CdHg₂Te₂Se (P3m1, no. 156) was studied in ML-DFT (r2SCAN), where its predicted Eg equals 0.00 eV. Within ML-r²SCAN+rVV10 with HSE06 band edges, Se vacancy in MgZnSe2 (P-4m2) (remark: further charges may be stable) is found to have a (0/-) CTL above the VBM of 2.87 eV. V₃Sb on top of Ge(001) was studied in ML-r²SCAN with HSE06 band edges (remark: this method failed a lab check), where its φBn equals 0.59 eV. Within ML-DFT (r2SCAN), glaserite-type Rb₁.₅Na₀.₅RuO₄ is found to have an electron effective mass m* of 12.2 m_e. GeSiO₃ (P1̄, no. 2) was studied in ML-hybrid DFT (HSE06), where its predicted Eg equals 4.12 eV. Within ML-r²SCAN on a learned potential's paths, migration of the S vacancy in Cd₃Mn₂Hf₂S₁₀ (P4̄2m, no. 111) (path: the easiest) is found to have a migration barrier of 0.85 eV. dipotassium oxalate (P2₁/c, no. 14) was studied in ML-DFT (r2SCAN), where its static εr equals 5.41. MoRh₃ on top of AlN(0001̄) was studied in ML-r²SCAN with HSE06 band edges (remark: this method failed a lab check), where its φBn equals 2.64 eV. Au₃In₃Hf₃SeO₁₇ (P1̄, no. 2) was studied in ML-r²SCAN+rVV10, where its predicted Eg equals 1.48 eV. Within ML-r²SCAN+rVV10, silicon hafnium niobium gallium oxide glass (Si₀.₆₄Hf₀.₁₅Nb₀.₁₂Ga₀.₀₉O₂.₀₁₅) (remark: a learned potential made the glass) is found to have a formation energy E_f of -2.97 eV per atom. Cd₃Ti₃O (Fd3̄m, no. 227) was studied in ML-DFT (r2SCAN), where its formation enthalpy equals -0.73 eV per atom. Bi₉As₃Rh₂₈ (Cmmm, no. 65) was studied in ML-r²SCAN+rVV10, where its bulk modulus equals 179 GPa.